A fitted model's guesses for possibly hypothetical materials (not simulated directly).

Within ML-DFT-HSE06, rhombohedral InDy16Gd15O48 in R3, rhombohedral (remark: 4f levels left out) is found to have an estimated fundamental gap including spin–orbit effects of 5.3 eV.
Within ML-r2SCANh, CaZr5O11 in P21/c is found to have an estimated fundamental gap including spin–orbit effects of 5.3 eV.